Gd2VO4(TaO4) in I-4m2, #119; ML-r2SCAN shifted to the HSE06 gap; refractive index for 589 nm light polarised normal to the c axis 2.02